Crystal, Functional, Remark, Valence offset (film less substrate) [eV]
post-perovskite CaPtO3(010) on top of orthorhombic Ca2SnO4(010), ML-r2SCAN+rVV10 with HSE06 band edges, -, 0.8
R-3m KSmS2(10-14) on P-3m1 BaMg2Sb2(0001), ML-r2SCAN+rVV10 with HSE06 band edges, 4f levels left out, -2.0
hexagonal GaS(0001) on top of rhombohedral BaTiO3(11-20), ML-r2SCAN+rVV10 with HSE06 band edges, -, 1.1
tetragonal SnO2(101) on top of defect chalcopyrite ZnIn2Se4(100), ML-r2SCAN+rVV10 with HSE06 band edges, -, -2.0
cubic LiBr(100) on top of t-HfO2(101), ML-r2SCAN+rVV10 with HSE06 band edges, -, 1.1
cubic SrTe(100) on top of trirutile ZnSb2O6(100), ML-r2SCAN+rVV10 with HSE06 band edges, -, 2.8
hexagonal WS2(0001) on top of cubic CsPbCl3(100), ML-r2SCAN+rVV10 with HSE06 band edges, -, -0.6
SiO2(100) [I-42d] on top of CsSrBr3(110) [Pm-3m], ML-r2SCAN+rVV10 with HSE06 band edges, -, -2.4
"rhombohedral RbHoS2(0001) on top of cubic SrZrO3(100), lattice match 3", ML-r2SCAN+rVV10 with HSE06 band edges, 4f levels left out, 3.5
cubic ScN(100) on top of ferroelectric orthorhombic HfO2(100), ML-r2SCAN+rVV10 with HSE06 band edges, -, 2.6
cubic KCl(100) on top of orthorhombic CaNb2O4(100), ML-r2SCAN+rVV10 with HSE06 band edges, -, -4.9
P63/mmc Li3As(0001) on I-42d CuGaS2(101), ML-r2SCAN+rVV10 with HSE06 band edges, -, 1.0
M-LiTa3O8(010) on top of orthorhombic Cd2GeAs4(100), ML-r2SCAN+rVV10 with HSE06 band edges, -, -3.8
"tetragonal Rb2HgO2(001) on top of monoclinic AlNbO4(001), lattice match 2", ML-r2SCAN+rVV10 with HSE06 band edges, -, 3.9
tetragonal SrO2(001) on top of cubic InAs(111)A, ML-r2SCAN+rVV10 with HSE06 band edges, -, -1.8
I41/amd TiO2(101) on R-3m NaYS2(0001), ML-r2SCAN+rVV10 with HSE06 band edges, -, -3.0
Fddd RuAl2(111) on Pm-3m SrTiO3(110), ML-r2SCAN+rVV10 with HSE06 band edges, -, 3.5
tetragonal ZnCN2(100) on top of hexagonal MoSe2(0001), ML-r2SCAN+rVV10 with HSE06 band edges, -, -1.1
"orthorhombic Sr3GeO(100) on top of cubic SrTiO3(100), lattice match 2", ML-r2SCAN+rVV10 with HSE06 band edges, -, 3.4
orthorhombic YF3(010) on top of orthorhombic GdScO3(100), ML-r2SCAN+rVV10 with HSE06 band edges, 4f levels left out, -3.2
hexagonal Si3N4(0001) on top of orthorhombic SrV2O6(001), ML-r2SCAN+rVV10 with HSE06 band edges, -, 2.4
cubic BeS(110) on top of rhombohedral IrF3(01-12), ML-r2SCAN+rVV10 with HSE06 band edges, -, -0.5
P63/m Si3N4(10-10) on P212121 GeF2(011), ML-r2SCAN+rVV10 with HSE06 band edges, -, 0.0
"orthorhombic Ca2Ge(001) on top of tetragonal RbAlF4(001), lattice match 2", ML-r2SCAN+rVV10 with HSE06 band edges, -, 6.8